Surrogate-model predictions

* monoclinic HfO₂, N-N pair (N(O)–N(O)): surrogate hybrid DFT (HSE06) E_bind for N(O)⁺¹ + N(O)⁺² → (N(O)-N(O))⁺³ (positive if bound) 3.45 eV
* diamond cubic Si (space group Fd-3m), Te on Si's site next to interstitial Co: surrogate hybrid DFT (HSE06) E_bind for neutral pair from neutral constituents (positive if bound) 0.45 eV
* quartz (SiO₂) (space group No. 154), Zn-K pair (Zn(Si)–Kᵢ): estimated hybrid DFT (HSE06) E_bind for Zn(Si)⁻² + Kᵢ⁺¹ → (Zn(Si)-Kᵢ)⁻¹ (positive if bound) 2.65 eV